Learned estimates of DFT results for real and hypothetical materials (not first-principles results):

Task: estimate the ML-hybrid DFT (HSE06) result for Gd6Y6Nb6O29 (110) (space group Pca21) (from the bulk band edges).
Answer: ionization energy 3.31 eV

Q: What does ML-DFT (r2SCAN) give for SiHg3TeSO10 (001) (space group P-1) (from the bulk band edges)?
A: The ionization energy is 7.06 eV.